# Output of a DFT surrogate for real and hypothetical materials (not first-principles results)

amorphous 56.2TiO₂-17.6Ta₂O₅-13.1La₂O₃-13.1BaO (mol%) / ML-r2SCAN+rVV10 (remark: a learned potential made the glass) / Young's modulus: 89 GPa
YLuGd₂Si₂O₁₀ (P1̄), Hf atom occupying a Gd lattice site, under the most favorable growth conditions for the defect / ML-r2SCAN with HSE06 band edges (remark: further charges may be stable) / formation energy for EF in the middle of the band gap: -0.25 eV